Machine-learning estimates, not calculations

I4/mmm TaNi2(001) on Fm-3m Ir(100) by ML-predicted r2SCAN+rVV10 => work of separation 5.42 J/m²
Be(10-11)/Ru(10-11) by ML-predicted r2SCAN+rVV10 => work of separation 4.97 J/m²
MoP(0001)/PtCoO2(0001) by ML-predicted r2SCAN+rVV10 => work of separation 6.58 J/m²
Pt3Sn(111)/Sr2TiO4(001) (K2NiF4 type) stack by ML-predicted r2SCAN+rVV10 (remark: this method failed a lab check: a work of adhesion's change between two substrates) => work of separation 1.04 J/m²
Ag(001) on Al-ended AlB2(0001) (aluminium diboride structure) by ML-predicted r2SCAN+rVV10 (remark: this method has passed no lab check, and failed one on pairs that react) => work of separation 2.19 J/m²
Ti2AlN(0001)/A15 W(110) by ML-predicted r2SCAN+rVV10 => work of separation 5.31 J/m²
Ni3Sn4(100)/LiCl(100) by ML-predicted r2SCAN+rVV10 (remark: this method failed a lab check: work of separation) => work of separation 0.61 J/m²
MoP(10-11)/LaMg2(110) by ML-predicted r2SCAN+rVV10 => work of separation 2.93 J/m²